Estimates for ideal, clean interfaces

When hexagonal CdS(0001)A with a rhombohedral Ba2NF(0001) overlayer is calculated with ML-r²SCAN+rVV10, the work of separation is 0.92 J/m².
When cubic Mg2Sn(110) with a cubic LaSn3(110) overlayer is calculated with ML-r²SCAN+rVV10 (remark: this method failed a lab check: work of separation), the work of separation is 1.3 J/m².
We ran ML-r²SCAN+rVV10 on P-6m2 MoC(10-10) on Cmc21 Zn2PN3(100) (remark: this method failed a lab check: work of separation) and found that its work of separation is 1.35 J/m².
We ran ML-r²SCAN+rVV10 on hexagonal Pt2Ge(10-10) with a cubic LiZn(111) overlayer and found that its work of separation is 2.79 J/m².
When face-centered cubic Rh(111) with a rhombohedral LiPb(11-20) overlayer is calculated with ML-r²SCAN+rVV10, the work of separation is 2.59 J/m².
We ran ML-r²SCAN+rVV10 on 3C-Ag(111) with a NaCl-type ThP(100) overlayer and found that its work of separation is 1.61 J/m².
When P4/mmm Sr2Nb5O9(001) on P63/mmc Ta2GaC(0001) is calculated with ML-r²SCAN+rVV10, the work of separation is 2.07 J/m².
We ran ML-r²SCAN+rVV10 on trigonal Ta2C(01-11) with a cubic AcH2(111) overlayer and found that its work of separation is 1.86 J/m².
We ran ML-r²SCAN+rVV10 on Pm-3m SrHg(110) on P-43m Cu3TaSe4(110) (remark: this method failed a lab check: work of separation) and found that its work of separation is 1.24 J/m².
When rhombohedral Te4O9(0001) with a trigonal TiSe2(0001) overlayer is calculated with ML-r²SCAN+rVV10 (remark: this method failed a lab check: work of separation), the work of separation is 0.3 J/m².
We ran ML-r²SCAN+rVV10 on hexagonal WN(0001) with a hexagonal V2AlC(0001) overlayer and found that its work of separation is 7.36 J/m².
We ran ML-r²SCAN+rVV10 on cubic YPt3(100) with a 1T-PtTe2(0001) overlayer and found that its work of separation is 1.99 J/m².